orthorhombic barium magnesium germanide BaMgGe (Pnma) / ML-r²SCAN / electron effective mass m* 0.35 mₑ
monoclinic CuC4OSnH7Cl (C2/m) / ML-r2SCAN+rVV10 / electron effective mass m* 1.75 mₑ
trigonal Tl2SnAs2S6 (P-3) / ML-r2SCAN+rVV10 / electron effective mass m* 0.39 mₑ
orthorhombic RbBaAsS4 (Pban) / ML-r2SCAN+rVV10 / electron effective mass m* 0.86 mₑ
orthorhombic AgAu2PS4 (I222) / ML-r2SCAN+rVV10 / electron effective mass m* 0.48 mₑ
LiLuF4 (I41/a) / ML-r²SCAN / electron effective mass m* 0.62 mₑ
monoclinic cerium zirconium bismuth sulfide Ce3Zr6Bi2S23 (C2) / ML-r2SCAN+rVV10 / electron effective mass m* 33 mₑ
monoclinic Bi2AlO4Cl (C2/m) / ML-r2SCAN+rVV10 / electron effective mass m* 0.39 mₑ
cubic europium iridium silver hydride EuIrAgH6 (F-43m) / ML-r²SCAN / electron effective mass m* 0.54 mₑ
hexagonal barium silver gold fluoride BaAgAuF6 (P63) / ML-r²SCAN / electron effective mass m* 8.3 mₑ
monoclinic Rb2PtIF5 (C2) / ML-r2SCAN+U+rVV10 / electron effective mass m* 1.92 mₑ
monoclinic C6H9N2O5P (Cc) / ML-r2SCAN+rVV10 / electron effective mass m* 8.8 mₑ
orthorhombic BaLaAgSeS2 (Cmcm) / ML-r2SCAN+rVV10 / electron effective mass m* 0.91 mₑ
cubic potassium sodium thallium fluoride K2NaTlF6 (Fm-3m) / ML-r²SCAN / electron effective mass m* 0.77 mₑ
monoclinic gadolinium vanadium oxide Gd2VO5 (P21/c) / ML-r²SCAN / electron effective mass m* 10.4 mₑ
tetragonal zirconium tantalum niobium oxide ZrTaNbO6 (P42nm) / ML-r2SCAN+U / electron effective mass m* 2.21 mₑ
monoclinic rubidium lithium copper chloride RbLiCu2Cl4 (C2) / ML-r2SCAN+rVV10 / electron effective mass m* 0.51 mₑ
Er(ClO3)3·2H2O (P-1) / ML-r2SCAN+rVV10 / electron effective mass m* 4.9 mₑ
Ba2InAlSe5 (Cmc21) / ML-r2SCAN+rVV10 / electron effective mass m* 0.37 mₑ
triclinic BaAg2SiTeS3 (P1) / ML-r2SCAN+rVV10 / electron effective mass m* 0.33 mₑ
orthorhombic strontium molybdenum nitride Sr3MoN4 (Pbca) / ML-r²SCAN / electron effective mass m* 1.30 mₑ
Zr2O3Te (P4/nmm) / ML-r2SCAN+rVV10 / electron effective mass m* 1.04 mₑ
rhombohedral SmBr2F (R3m) / ML-r²SCAN / electron effective mass m* 1.17 mₑ
monoclinic beryllium fluoride (BeF2) (C2/m) / ML-r2SCAN+rVV10 / electron effective mass m* 0.70 mₑ